Estimates only: a machine-learned model predicted what each named method would give, and no value below is a calculation or measurement. Some random noise has been added.

Note on one O atom in an interstitial position at the Ni2Ga3/Si(110) interface (remark: an idealized interface): segregation energy per atom (most stable interface position minus a position inside the semiconductor) with estimated r2SCAN is about -0.9 eV.
In the estimated HSE06 description of a complex of an interstitial Co atom and substitutional Mn at nearest-neighbour separation in Ge, the pair binding energy (neutral charge states, negative if unbound) is 1.8 eV.
The value we adopt for the estimated r2SCAN segregation energy per atom (most stable interface position minus a position inside the semiconductor) of the amorphous Y2O3/Si(001) heterointerface hosting an interstitial W atom (remark: an idealized interface; a learned potential made the glass) is 0.16 eV.
With the estimated r2SCAN functional, the work of separation for a layer of Pd(111) on a substrate of Pt-ended delafossite-type PtCoO2(0001) with N at 0.86 monolayer coverage sandwiched between them (remark: not checked against measurements) works out to 0.7 J/m².
The estimated r2SCAN number for the best-site segregation energy (interface minus semiconductor interior) of the TaC/Ge(110) heterointerface hosting the Ru_i defect (remark: an idealized interface) is -2.6 eV.
The work of separation after relaxation obtained with estimated r2SCAN+rVV10 for Sn(100) deposited over 0.40 ML of O on Mo-ended cubic perovskite-type SrMoO3(001) (remark: this method has passed no lab check, and failed one on pairs that react) is about 0.4 J/m².
As for TiN(001) on WSi2(001) (molybdenum disilicide structure) with O at a coverage of 0.20 ML between them (remark: this method has passed no lab check, and failed one on pairs that react), the interfacial work of separation with estimated r2SCAN+rVV10 comes out at 2.3 J/m2.
If you need the minimum segregation energy (interface minus semiconductor interior, at the most favourable site) for an extra Ag atom between lattice sites at the SiGe(110) face beneath a layer of Sb (remark: an idealized interface), estimated r2SCAN gives about -2.2 eV.
Density functional theory with estimated r2SCAN puts the interface segregation energy (referenced to the dopant inside the semiconductor, negative if the best interface site attracts it) for an interstitial vanadium atom at the interface of Ge(001) with an overlayer of amorphous SiO2 (remark: an idealized interface; a learned potential made the glass) at -3.0 eV.
